Approximate values from a learned model for possibly hypothetical materials (not simulated directly).

We ran ML-DFT (r2SCAN) on Ag and Cd on each other's sites in AgCd2AlS4 (Pmn21) (charge: 0) and found that its antisite pair formation energy (nearby sites) is 0.4 eV.
When a substitutional N impurity at the O site (NO) in zinc monoxide (P63mc, hexagonal) is calculated with ML-hybrid DFT (HSE06) (remark: further charges may be stable), the (0/-) defect level above the top of the valence band is 1.4 eV.
We ran ML-r2SCAN+rVV10 with HSE06 band edges on the Ti3InN(100) [Pm-3m]/LaCuOSe(100) [P4/nmm] interface (remark: this method failed a lab check) and found that its barrier height ΦBn is 1.0 eV.
When the Zn0.3125Cd0.6875S/Al0.0625Ga0.9375As0.5625Sb0.4375 heterojunction, pseudomorphic on In0.5Al0.5As(001) is calculated with ML-HSE06 + spin-orbit coupling (remark: this method failed a lab check), the valence band offset ΔEv (positive if lower in the second layer) is -1.7 eV.
We ran ML-r2SCAN+rVV10 with HSE06 band edges on a substitutional W impurity at the Nb site (WNb) in K3NbSe4 (Pnma, orthorhombic) (remark: further charges may be stable) and found that its (0/-) defect level above the top of the valence band is 2.5 eV.
We ran ML-r2SCAN+rVV10 on a neutral missing Se atom (VSe) in AgAlLa2Se5 (Cmc21, orthorhombic) (Se-rich) and found that its formation energy E_f is 2.3 eV.
We ran ML-DFT (r2SCAN) on Ga21Mo6NbTa7Zr7 (R-3m, rhombohedral) and found that its plasma frequency ωp is 2.3 eV.
We ran ML-DFT (r2SCAN) on BaO14Rb4Sc6Th (P2/m, monoclinic) and found that its predicted band gap is 3.5 eV.
We ran ML-r2SCAN+rVV10 with HSE06 band edges on SrS(100) [Fm-3m] covered by CaTe(100) [Fm-3m] and found that its valence band offset ΔEv (positive if lower in the substrate) is 1.4 eV.
When the B2GaIr5Zr2(110) surface (P4/mbm, tetragonal) is calculated with ML-DFT (r2SCAN), the vacuum work function is 4.4 eV.
We ran ML-r2SCAN+rVV10 with HSE06 band edges on Pd(111) on SnO2(110) (rutile structure) and found that its barrier height ΦBn is 0.2 eV.
We ran an ML model of the study of adsorption in HSE06 (starting from r2SCAN's structures) on the Ag4GeIn7Zn8(001) surface (C2/c, monoclinic) and found that its H2O adsorption energy (HSE06) is -0.3 eV.
We ran ML-r2SCAN+rVV10 on Ag2(SH)Br (P21/m) and found that its effective hole mass is 1.0 m0.
When Cu2Rh12Si7 (P-6, hexagonal) is calculated with ML-DFT (r2SCAN), the predicted band gap is 0.0 eV.
We ran ML-DFT (r2SCAN) on Mo2Tm3 (Cm, monoclinic) (remark: 4f levels left out) and found that its predicted band gap is 0.0 eV.
We ran ML-BEEF-vdW, on RPBE's structures on the Ag2HgSnTe4(001) surface (I-42m, tetragonal) and found that its O adsorption energy (BEEF-vdW) is 1.7 eV.
We ran ML-DFT (r2SCAN) on amorphous Ta₀.₅₃Co₀.₁₉Ni₀.₁₈Mo₀.₁ alloy (remark: a learned potential made the glass) and found that its mass density is 14.1 g/cm3.
When the NdPt2(111) [Fd-3m]/Bi2Se3(0001) [R-3m] interface is calculated with ML-r2SCAN+rVV10 with HSE06 band edges (remark: this method failed a lab check; 4f levels left out), the barrier height ΦBn is -0.6 eV.
When Al3Co4Mn3Ni9Pt (Cmcm, orthorhombic) is calculated with ML-DFT (r2SCAN), the predicted band gap is 0.0 eV.
We ran ML-HSE06 + spin-orbit coupling on the Al0.9375Ga0.0625As0.5625P0.4375/Si heterojunction, pseudomorphic on GaAs(110) (remark: this method failed a lab check) and found that its valence band offset ΔEv (positive if lower in the second layer) is -0.6 eV.
When MoN on GaN(000-1) is calculated with ML-r2SCAN with HSE06 band edges (remark: this method failed a lab check), the barrier height ΦBn is 1.5 eV.
We ran ML-DFT (r2SCAN) on crystalline V3RuC4 in contact with amorphous ZrO2, interfacial oxygen 4.5 nm⁻² (remark: a learned potential made the glass) and found that its work of adhesion Wad for rigid separation is 3.3 J m-2.
We ran an ML model of the study of adsorption in HSE06 (starting from r2SCAN's structures) on the Ba4Ni3Sn13(112) surface (I4mm, tetragonal) and found that its adsorption energy E_ads of H at the HSE06 level is -0.2 eV.
We ran ML-DFT (r2SCAN) on Hf9LaSi8Sr3Ta3 (I4/mmm, tetragonal) and found that its K0 is 81 GPa.
We ran ML-DFT (r2SCAN) on LaNa2O16W4 (Pmm2, orthorhombic) and found that its K0 is 80 GPa.
We ran ML-DFT (r2SCAN) on amorphous Ga15.4Zn11.3Sn8.9La4.9O59.5 (remark: a learned potential made the glass) and found that its static dielectric constant is 15.
We ran ML-DFT (r2SCAN) on amorphous WNbB (atomic ratio W:Nb:B = 73:8:19) (remark: a learned potential made the glass) and found that its formation energy per atom is 0.2 eV per atom.
We ran ML-r2SCAN+rVV10 with HSE06 band edges on the YGa2(10-11) [P6/mmm]/SrSe(100) [Fm-3m] interface (remark: this method failed a lab check) and found that its barrier height ΦBn is 0.8 eV.
We ran ML-DFT (r2SCAN) on Ge12LaPt4 (Im-3, cubic) (remark: without LO-TO splitting) and found that its maximum zone-center phonon frequency (no LO-TO splitting) is 220 1/cm.
We ran ML-r2SCAN+rVV10 with HSE06 band edges on Cd on the Ca site (CdCa) in CaCdTe2 (Pmn21, orthorhombic) (in the growth that favours it most) (remark: further charges may be stable) and found that its energy of defect formation with the Fermi level at the gap centre is 0.0 eV.
We ran ML-DFT (r2SCAN) on the (111) surface of FrMgPO4·6H2O (F-43m) (from the bulk band edges) and found that its IP is 6.1 eV.
We ran ML-r2SCAN+rVV10 on the Ga2GeN4Zn(010) surface (Pmn21, orthorhombic) and found that its IP is 5.9 eV.